Estimates, from a fitted model

# ML-estimated index of refraction; ML-estimated formation enthalpy [eV per atom]; ML-estimated atomic volume [Å^3]
Cs4 Na2 O6 W1 | 1.8, -2.01, 20.7
Br2 H6 N2 Ni1 | 1.8, -0.53, 12.19
Al0.8Ga1.2O3 | 1.9, -2.76, 9.64
Rb3LaO4 | 1.7, -2.02, 21.3
Cl3 Cs2 Na1 | 1.6, -2.24, 32.8
Cs2 Mg2 O12 S3 | 1.5, -2.19, 15.16
Ca3 Ga3 Nb1 O16 Si3 | 1.8, -2.96, 12.06
Ca2 Cd1 K4 O10 P2 | 1.6, -2.63, 14.82